Estimated by a model fitted to DFT

With ML-HSE06, we obtain for a nearest-neighbor pair of a Co atom at an interstitial site and Ta in place of one Si atom in sinoite (Si2N2O) (remark: shallow levels aren't counted) a ε(0/-1) above the valence band maximum of 5.21 eV.
With ML-estimated r2SCAN, we obtain for interstitial Sr diffusion in InP [F-43m] (zinc-blende, charge +2) a migration barrier of 1.36 eV.
With ML-predicted HSE06, we obtain for interstitial zinc diffusion in C [Fd-3m] (diamond-cubic, charge 0) an energy barrier for diffusion (excluding formation) of 1.71 eV.
Calculations on a complex of the Zr vacancy and an extra, interstitial N atom in monoclinic ZrO2 with ML-estimated HSE06 (remark: shallow levels aren't counted) yield a transition level above valence band (-1/-2) of 2.26 eV.
Calculations on Si on O's site next to a vacancy of Si in α-quartz SiO2 with ML-predicted HSE06 (remark: shallow levels aren't counted) yield a E(+3/+2) − E_VBM of 1.77 eV.
With ML-predicted r2SCAN, we obtain for vacancy-mediated Mn_Si (V_Si partner) in the +3 charge state in SiC [P63mc] (4H) an energy barrier for diffusion (excluding formation) of 4.93 eV.
Calculations on interstitial bismuth diffusion in InGaZnO4 [P2/m] (ordered crystalline, charge +5) with ML-r2SCAN yield a diffusion barrier of 2.04 eV.
With ML-estimated HSE06, we obtain for a Ti vacancy beside Re replacing a Ti atom in anatase (TiO2) (remark: shallow levels aren't counted) a E_C − ε(+3/-1) of 2.09 eV.
With estimated r2SCAN, we obtain for Te migration by the interstitial mechanism in In2O3 [Ia-3] (bixbyite, charge +4) a long-range migration barrier of 1.7 eV.
Calculations on In substituting for B with a single C interstitial as its nearest neighbour in cubic BN with ML-HSE06 yield a charge-conserving binding energy for In_B(0) + C_i(0) → In_B–C_i(0) of 0.64 eV.
With estimated HSE06, we obtain for Pd substituting for Si next to a Sc atom occupying a Si site in silicon a binding energy (positive if they attract) (Fermi level at the conduction band's bottom) of 0.54 eV.
Calculations on C at a site normally held by Te paired with the H interstitial at nearest-neighbour distance in zinc-blende CdTe with surrogate HSE06 yield a neutral binding energy of 2.48 eV.
Calculations on Cr in interstitial configuration in charge state +3 in fluorite CaF2 with estimated HSE06 yield a kinetic barrier to long-range diffusion of 2.14 eV.
With ML-HSE06, we obtain for the Cu-on-Zr substitution and an extra Na atom between lattice sites side by side in HfZrO4 [Pc] (an ordered alloy) a Fermi-level-dependent binding energy at the host's own trapped hole's level of 0.54 eV.
With estimated HSE06, we obtain for substitutional Nb on the Zn site adjacent to Zn substituting for Se in zinc-blende ZnSe a fixed-charge binding energy for Nb_Zn(+1) + Zn_Se(+2) → Nb_Zn–Zn_Se(+3) of -0.18 eV.
Calculations on a nearest-neighbor pair of O on the Ge site and a Fe atom occupying a Ge site in diamond-cubic Ge [Fd-3m] with ML-HSE06 yield a binding energy at E_F = the conduction band's bottom of 1.04 eV.